formula, symmetry, system, functional, ionization energy [eV]
C8H8Br2N2OSTe, P-1, (212) surface, ML-r2SCAN, 5.62
monoclinic LiAlSiS4, Pc, (010) surface, ML-r2SCAN+rVV10, 6.55
CsSbCl4, P21, (001) surface, ML-r2SCAN, 6.81
cubic MgS2, Pa-3, (210) surface, ML-r2SCAN, 5.81
orthorhombic IrPSe, Pbca, (001) surface, ML-r2SCAN+rVV10, 5.47
tetragonal SrMg2Ga2N4, P4/m, (121) surface, ML-r2SCAN, 3.57
tetragonal InScN2, P-4m2, (118) surface, ML-r2SCAN, 4.34
rhombohedral Na3In(BO3)2, R-3, (01-15) surface, ML-r2SCAN, 4.70